crystal	space group	system	functional	remark	result
Zr3Au/β-Ga2O3 (-201) metal-semiconductor junction	-	-	ML-r2SCAN with HSE06 band edges	this method failed a lab check	electron Schottky barrier -0.29 eV
amorphous O oxynitride with 73% N	-	-	ML-r2SCAN with HSE06's shift	a learned potential made the glass; this method failed a lab check	estimated Tauc gap energy ET 4.24 eV
monoclinic Li5TaO5	No. 12	substitutional N on the O site	ML-HSE06	further charges may be stable	(+/0) charge transition level above the VBM 1.25 eV
triclinic Cu2WO4	No. 2	substitutional N on the O site	ML-r2SCAN with HSE06 band edges	further charges may be stable	(+/0) charge transition level above the VBM 0.25 eV
tetragonal Mn5Si2Ru15(110)	No. 129	-	ML-r2SCAN	-	WF 4.60 eV
largely disordered Mg3Cr/amorphous HfO2 interface	-	-	ML-r2SCAN	a learned potential made the glass	ideal work of separation with unrelaxed surfaces 2.45 J/m^2
trigonal InCrTeO6	No. 150	Te_In–In_Te double antisite, charge: 0	ML-r2SCAN+U	-	formation energy of a close antisite pair 2.08 eV
BL AgHfAs2Se6	-	-	ML-r2SCAN+rVV10	this method failed a lab check	ideal work of separation 0.312 J/m^2
monoclinic Pd6Ca2Fe	No. 5	-	ML-r2SCAN	-	enthalpy of formation -0.48 eV per atom
monoclinic Sb2Se3	No. 12	substitutional Si on the Sb site, defect formation energy minimized over growth conditions	ML-r2SCAN+rVV10 with HSE06 band edges	further charges may be stable	formation energy with the Fermi level at midgap 0.87 eV
monoclinic Ba2Y2Si2O9	No. 14	-	ML-r2SCAN	-	estimated band gap Eg 5.32 eV
Na2Sr3PaSe6	C2/m	-	ML-r2SCAN	-	electronic dielectric permittivity εel (r2SCAN meta-GGA) 4.77
amorphous Zr39Sn37Pt24 oxide	-	-	ML-r2SCAN+rVV10	a learned potential made the glass	ΔEf -2.48 eV per atom
junction between GaAs0.5625Sb0.4375 and Al0.6875Ga0.3125As0.6875P0.3125 on a (001) GaAs substrate	-	-	ML-HSE06 + spin-orbit coupling	this method failed a lab check	Ec(Al0.6875Ga0.3125As0.6875P0.3125) - Ec(GaAs0.5625Sb0.4375) -0.06 eV
cubic Ca3BiN	No. 221	Li interstitial	ML-DD-RSH-CAM	further charges may be stable	(+/0) charge transition level above the VBM 1.01 eV
Si-Ca-La-B-O glass (cation ratio Si:Ca:La:B = 48:23:17:12)	-	-	ML-r2SCAN+rVV10	a learned potential made the glass	mass density ρm 3.38 g cm⁻³